AgTaO₃/BiGaO₃ heterostructure on LSAT(001) by an ML model of a dielectric-dependent hybrid+SOC (remark: this method failed a lab check) → valence band discontinuity ΔEv (positive if higher in AgTaO₃) -0.2 eV
La0.5Bi0.5Al0.75In0.25O3/La0.5Y0.5Ga0.5Sc0.5O3 on NdScO3(001) by an ML model of a dielectric-dependent hybrid+SOC (remark: this method failed a lab check) → valence band discontinuity ΔEv (positive if higher in La₀.₅Bi₀.₅Al₀.₇₅In₀.₂₅O₃) 0.3 eV
KTaO₃/CaZr₀.₇₅Hf₀.₂₅O₃ heterostructure on PbHf₀.₅Ti₀.₅O₃(001) by an ML model of a dielectric-dependent hybrid+SOC (remark: this method failed a lab check) → valence band discontinuity ΔEv (positive if higher in KTaO₃) 0.3 eV
K₀.₅Ag₀.₅Nb₀.₇₅Sb₀.₂₅O₃/BaHf₀.₂₅Ti₀.₇₅O₃ heterostructure on KTaO₃(001) by an ML model of a dielectric-dependent hybrid+SOC (remark: this method failed a lab check) → valence band discontinuity ΔEv (positive if higher in K₀.₅Ag₀.₅Nb₀.₇₅Sb₀.₂₅O₃) 0.1 eV
LaGa₀.₂₅Sc₀.₇₅O₃/KNbO₃ heterostructure on BiScO₃(001) by an ML model of a dielectric-dependent hybrid+SOC (remark: this method failed a lab check) → valence band discontinuity ΔEv (positive if higher in LaGa₀.₂₅Sc₀.₇₅O₃) -0.2 eV
BaHf₀.₇₅Ti₀.₂₅O₃/LaScO₃ heterostructure on PbHfO₃(001) by an ML model of a dielectric-dependent hybrid+SOC (remark: this method failed a lab check) → valence band discontinuity ΔEv (positive if higher in BaHf₀.₇₅Ti₀.₂₅O₃) -0.1 eV
β-(Al₀.₁₂₅Ga₀.₈₇₅)₂O₃/β-Al₀.₅In₀.₅GaO₃ heterostructure on β-Al₀.₂₅In₀.₂₅Ga₁.₅O₃(010) by an ML model of a dielectric-dependent hybrid+SOC (remark: this method failed a lab check) → valence band discontinuity ΔEv (positive if higher in β-Al₀.₂₅Ga₁.₇₅O₃) -0.2 eV
KTaO₃/LaAl₀.₅Sc₀.₅O₃ heterostructure on Ca₀.₅Pb₀.₅Zr₀.₅Ge₀.₅O₃(001) by an ML model of a dielectric-dependent hybrid+SOC (remark: this method failed a lab check) → valence band discontinuity ΔEv (positive if higher in KTaO₃) -0.1 eV
β-Al₁.₅In₀.₂₅Ga₀.₂₅O₃/β-(Al₀.₃₇₅Ga₀.₆₂₅)₂O₃ heterostructure on β-Al₀.₅In₀.₅GaO₃(001) by an ML model of a dielectric-dependent hybrid+SOC (remark: this method failed a lab check) → valence band discontinuity ΔEv (positive if higher in β-Al₁.₅In₀.₂₅Ga₀.₂₅O₃) -0.3 eV
SrZrO₃/YInO₃ heterostructure on SrTiO₃(001) by an ML model of a dielectric-dependent hybrid+SOC (remark: this method failed a lab check) → valence band discontinuity ΔEv (positive if higher in SrZrO₃) -0.7 eV
β-(In₀.₂₅Ga₀.₇₅)₂O₃/β-Ga₂O₃ heterostructure on β-Al₀.₇₅Ga₁.₂₅O₃(2̄01) by an ML model of a dielectric-dependent hybrid+SOC (remark: this method failed a lab check) → valence band discontinuity ΔEv (positive if higher in β-In₀.₅Ga₁.₅O₃) 0.4 eV
Ba₀.₅Ca₀.₅SnO₃/Ba₀.₅Sr₀.₅Zr₀.₂₅Sn₀.₇₅O₃ heterostructure on Sr₀.₅Pb₀.₅ZrO₃(001) by an ML model of a dielectric-dependent hybrid+SOC (remark: this method failed a lab check) → valence band discontinuity ΔEv (positive if higher in Ba₀.₅Ca₀.₅SnO₃) -0.1 eV
PbTiO3/LaScO3 on SrTiO3(001) by an ML model of a dielectric-dependent hybrid+SOC (remark: this method failed a lab check) → valence band discontinuity ΔEv (positive if higher in PbTiO₃) 1.1 eV
SrSnO₃/LaScO₃ heterostructure on PbHf₀.₂₅Ti₀.₇₅O₃(001) by an ML model of a dielectric-dependent hybrid+SOC (remark: this method failed a lab check) → valence band discontinuity ΔEv (positive if higher in SrSnO₃) -0.8 eV
SrZrO₃/SrSnO₃ heterostructure on LaAl₀.₅Ga₀.₅O₃(001) by an ML model of a dielectric-dependent hybrid+SOC (remark: this method failed a lab check) → valence band discontinuity ΔEv (positive if higher in SrZrO₃) 0.4 eV
SrZrO₃/K₀.₅Ag₀.₅Ta₀.₅Nb₀.₅O₃ heterostructure on KTaO₃(001) by an ML model of a dielectric-dependent hybrid+SOC (remark: this method failed a lab check) → valence band discontinuity ΔEv (positive if higher in SrZrO₃) -0.7 eV
KNbO3/Sr0.5Ca0.5HfO3 on SrSnO3(001) by an ML model of a dielectric-dependent hybrid+SOC (remark: this method failed a lab check) → valence band discontinuity ΔEv (positive if higher in KNbO₃) 0.6 eV
SrHf₀.₅Ge₀.₅O₃/KTa₀.₅Nb₀.₅O₃ heterostructure on SrTiO₃(001) by an ML model of a dielectric-dependent hybrid+SOC (remark: this method failed a lab check) → valence band discontinuity ΔEv (positive if higher in SrHf₀.₅Ge₀.₅O₃) -0.3 eV
Ba₀.₅Sr₀.₅Sn₀.₂₅Ge₀.₇₅O₃/PbTiO₃ heterostructure on Ba₀.₅Sr₀.₅Sn₀.₂₅Ge₀.₇₅O₃(001) by an ML model of a dielectric-dependent hybrid+SOC (remark: this method failed a lab check) → valence band discontinuity ΔEv (positive if higher in Ba₀.₅Sr₀.₅Sn₀.₂₅Ge₀.₇₅O₃) -1.1 eV
PbHf₀.₇₅Sn₀.₂₅O₃/KTa₀.₂₅Nb₀.₇₅O₃ heterostructure on PrScO₃(001) by an ML model of a dielectric-dependent hybrid+SOC (remark: this method failed a lab check) → valence band discontinuity ΔEv (positive if higher in PbHf₀.₇₅Sn₀.₂₅O₃) 0.6 eV
La₀.₅Bi₀.₅Ga₀.₅Sc₀.₅O₃/YGaO₃ heterostructure on KNbO₃(001) by an ML model of a dielectric-dependent hybrid+SOC (remark: this method failed a lab check) → valence band discontinuity ΔEv (positive if higher in La₀.₅Bi₀.₅Ga₀.₅Sc₀.₅O₃) 0.8 eV
PbSnO₃/SrZrO₃ heterostructure on BaHf₀.₇₅Sn₀.₂₅O₃(001) by an ML model of a dielectric-dependent hybrid+SOC (remark: this method failed a lab check) → valence band discontinuity ΔEv (positive if higher in PbSnO₃) 0.9 eV
PbHf₀.₅Ge₀.₅O₃/CaTiO₃ heterostructure on AgNbO₃(001) by an ML model of a dielectric-dependent hybrid+SOC (remark: this method failed a lab check) → valence band discontinuity ΔEv (positive if higher in PbHf₀.₅Ge₀.₅O₃) 0.7 eV
BiInO₃/AgNbO₃ heterostructure on PrScO₃(001) by an ML model of a dielectric-dependent hybrid+SOC (remark: this method failed a lab check) → valence band discontinuity ΔEv (positive if higher in BiInO₃) -0.1 eV
β-(In₀.₁₂₅Ga₀.₈₇₅)₂O₃/β-AlScO₃ heterostructure on β-Ga₂O₃(2̄01) by an ML model of a dielectric-dependent hybrid+SOC (remark: this method failed a lab check) → valence band discontinuity ΔEv (positive if higher in β-In₀.₂₅Ga₁.₇₅O₃) 0.3 eV
Ba0.5Ca0.5ZrO3/YInO3 on SrHf0.75Ti0.25O3(001) by an ML model of a dielectric-dependent hybrid+SOC (remark: this method failed a lab check) → valence band discontinuity ΔEv (positive if higher in Ba₀.₅Ca₀.₅ZrO₃) -0.7 eV
β-Al₁.₂₅In₀.₂₅Ga₀.₅O₃/β-Al₀.₇₅In₀.₂₅GaO₃ heterostructure on β-AlGaO₃(2̄01) by an ML model of a dielectric-dependent hybrid+SOC (remark: this method failed a lab check) → valence band discontinuity ΔEv (positive if higher in β-Al₁.₂₅In₀.₂₅Ga₀.₅O₃) -0.2 eV
β-(Al₀.₆₂₅Ga₀.₃₇₅)₂O₃/β-(Al₀.₇₅Ga₀.₂₅)₂O₃ heterostructure on β-Ga₂O₃(001) by an ML model of a dielectric-dependent hybrid+SOC (remark: this method failed a lab check) → valence band discontinuity ΔEv (positive if higher in β-Al₁.₂₅Ga₀.₇₅O₃) 0.1 eV
β-Ga₂O₃/β-AlGaO₃ heterostructure on β-AlIn₀.₂₅Ga₀.₇₅O₃(010) by an ML model of a dielectric-dependent hybrid+SOC (remark: this method failed a lab check) → valence band discontinuity ΔEv (positive if higher in β-Ga₂O₃) 0.0 eV
LaScO3/SrZr0.75Hf0.25O3 on Ba0.5Sr0.5Hf0.25Sn0.75O3(001) by an ML model of a dielectric-dependent hybrid+SOC (remark: this method failed a lab check) → valence band discontinuity ΔEv (positive if higher in LaScO₃) 0.5 eV
PbHfO₃/LaLu₀.₇₅Y₀.₂₅O₃ heterostructure on BaSn₀.₅Ti₀.₅O₃(001) by an ML model of a dielectric-dependent hybrid+SOC (remark: this method failed a lab check) → valence band discontinuity ΔEv (positive if higher in PbHfO₃) 0.2 eV
KTa₀.₇₅Nb₀.₂₅O₃/Y₀.₅Bi₀.₅GaO₃ heterostructure on Ba₀.₅Pb₀.₅TiO₃(001) by an ML model of a dielectric-dependent hybrid+SOC (remark: this method failed a lab check) → valence band discontinuity ΔEv (positive if higher in KTa₀.₇₅Nb₀.₂₅O₃) -0.9 eV